compound	method	remark	conduction-band offset (β-AlGaO₃ minus β-AlIn₀.₂₅Ga₀.₇₅O₃) [eV]
β-AlInₓGa₁₋ₓO₃ (x = 0.25)–β-AlGaO₃ heterointerface, (001) orientation, at the in-plane lattice constant of β-AlIn₀.₅Ga₀.₅O₃	an ML model of a dielectric-dependent hybrid+SOC	this method failed a lab check	0.32